Estimates from a network trained on simulations for known or invented materials (not calculations).

ML-r²SCAN+U+rVV10 run on BeTl3Fe2Br9 (P213, #198) finished: average electron effective mass = 17.4 m₀
ML-DFT-r2SCAN run on Y3BeTe2IrS11 (P-1, #2) finished: average electron effective mass = 1.01 m₀
ML-r²SCAN+rVV10 run on TlIn4S5Br (P2/c, #13) finished: average electron effective mass = 0.51 m₀
ML-r²SCAN+rVV10 run on AsNF (C2/m, #12) finished: average electron effective mass = 0.98 m₀
ML-r²SCAN+U run on Mn3Cr2W(AsO4)6 (P1, #1) finished: average electron effective mass = 3.8 m₀
ML-r²SCAN+rVV10 run on Li2ZnSe2 (P3m1, #156) finished: average electron effective mass = 0.199 m₀
ML-r²SCAN+rVV10 run on Cs4FeCo3Bi8Te16 (P1, #1) finished: average electron effective mass = 3.8 m₀
ML-r²SCAN+rVV10 run on Na2K3Br5 (C2/m, #12) finished: average electron effective mass = 0.37 m₀
ML-r²SCAN+rVV10 run on Rb3AlTe3 (C2/m, #12) finished: average electron effective mass = 0.48 m₀
ML-DFT-r2SCAN run on Ac6Ge2RuS14 (P3, #143) finished: average electron effective mass = 2.05 m₀
ML-DFT-r2SCAN run on Na3Y2(AcS3)3 (Amm2) finished: average electron effective mass = 0.62 m₀
ML-DFT-r2SCAN run on ZnTiO3 (P21/c, #14) finished: average electron effective mass = 3.3 m₀